GaSn in P63/mmc, no. 194, neutral Sn monovacancy (V_{Sn}), at the Sn-rich extreme by ML-r2SCAN => change of net moment 0.00 μB
CoMo3 in Pm-3m, no. 221, neutral Co monovacancy (V_{Co}), at the Co-rich extreme by ML-r2SCAN => change of net moment 0.47 μB
Hg2Mo3O10Zn in Cc, no. 9, neutral O monovacancy (V_{O}), at the O-rich extreme by ML-r2SCAN => change of net moment 0.00 μB
Au3MnN4 in Pm-3m, no. 221, neutral Au monovacancy (V_{Au}), at the Au-rich extreme by ML-r2SCAN => change of net moment -0.01 μB
CaNb2O21P6 in P21/c, no. 14, neutral Ca monovacancy (V_{Ca}), at the Ca-rich extreme by ML-r2SCAN => change of net moment 1.80 μB
Ge5Ir3La2 in Ibam, no. 72, neutral La monovacancy (V_{La}), at the La-rich extreme by ML-r2SCAN => change of net moment 0.00 μB
LaO3Sc in Pnma, no. 62, neutral O monovacancy (V_{O}), at the O-rich extreme by ML-r2SCAN => change of net moment 0.00 μB
AgGa3Ge4Sr2 in R3m, no. 160, neutral Sr monovacancy (V_{Sr}), at the Sr-rich extreme by ML-r2SCAN => change of net moment 0.00 μB
half-Heusler NiSbTi, neutral Ni monovacancy (V_{Ni}), at the Ni-rich extreme by ML-r2SCAN => change of net moment 0.01 μB
Ge5Ti6 in C2/m, no. 12, neutral Ge monovacancy (V_{Ge}), at the Ge-rich extreme by ML-r2SCAN => change of net moment 0.00 μB
YTaO4 in P2/c, neutral Y vacancy, Y-rich by ML-r2SCAN => change of net moment 1.10 μB
As3N5 in C2/c, no. 15, neutral N monovacancy (V_{N}), at the N-rich extreme by ML-r2SCAN => change of net moment 0.95 μB
Ni2Rh2Sr in P21/c, no. 14, neutral Rh monovacancy (V_{Rh}), at the Rh-rich extreme by ML-r2SCAN => change of net moment 0.09 μB
TiTe3 in P21/m, neutral Te vacancy, Te-rich by ML-r2SCAN+rVV10 => change of net moment 0.00 μB
BePt3 in Pm-3m, no. 221, neutral Pt monovacancy (V_{Pt}), at the Pt-rich extreme by ML-r2SCAN => change of net moment 0.00 μB
RbMgRhIn3 in Pmma, neutral Rh vacancy, Rh-rich by ML-r2SCAN => change of net moment 0.00 μB
AgBHg2S4 in I-4, no. 82, neutral B monovacancy (V_{B}), at the B-rich extreme by ML-r2SCAN+rVV10 => change of net moment 0.64 μB
Ba3CaNi in Pm-3m, no. 221, neutral Ca monovacancy (V_{Ca}), at the Ca-rich extreme by ML-r2SCAN => change of net moment 0.00 μB
K2O5Te2 in P21/c, no. 14, neutral Te monovacancy (V_{Te}), at the Te-rich extreme by ML-r2SCAN => change of net moment 0.03 μB
CuGaTe4Zn2 in Pmn21, no. 31, neutral Ga monovacancy (V_{Ga}), at the Ga-rich extreme by ML-r2SCAN => change of net moment 0.18 μB
Ge5Nb3 in Ibam, no. 72, neutral Nb monovacancy (V_{Nb}), at the Nb-rich extreme by ML-r2SCAN => change of net moment 0.00 μB
Ca6K5 in C2/m, neutral K vacancy, K-rich by ML-r2SCAN+rVV10 => change of net moment 0.08 μB
CoSi2 in Cmce, no. 64, neutral Co monovacancy (V_{Co}), at the Co-rich extreme by ML-r2SCAN => change of net moment 0.00 μB
RuNi2 in P63/mmc, neutral Ru vacancy, Ru-rich by ML-r2SCAN => change of net moment 0.03 μB
In3Te2S in P-3m1, neutral Te vacancy, Te-rich by ML-r2SCAN+rVV10 => change of net moment 0.00 μB
La2O7Si2 in Pnma, no. 62, neutral La monovacancy (V_{La}), at the La-rich extreme by ML-r2SCAN => change of net moment 1.39 μB
double perovskite LiO6OsPr2, neutral Pr monovacancy (V_{Pr}), at the Pr-rich extreme by ML-r2SCAN (remark: 4f moments left out) => change of net moment 1.04 μB
Lu2O4Zn in Fd-3m, no. 227, neutral Lu monovacancy (V_{Lu}), at the Lu-rich extreme by ML-r2SCAN+U => change of net moment 1.59 μB
B3Ga in Imma, no. 74, neutral B monovacancy (V_{B}), at the B-rich extreme by ML-r2SCAN => change of net moment 0.65 μB
BaGeO3 in Pnma, no. 62, neutral Ba monovacancy (V_{Ba}), at the Ba-rich extreme by ML-r2SCAN => change of net moment 1.50 μB
Ge2O7Y2 in C2/m, no. 12, neutral Ge monovacancy (V_{Ge}), at the Ge-rich extreme by ML-r2SCAN => change of net moment 0.01 μB
Ba2RuSe4 in Pbca, no. 61, neutral Se monovacancy (V_{Se}), at the Se-rich extreme by ML-r2SCAN => change of net moment 0.01 μB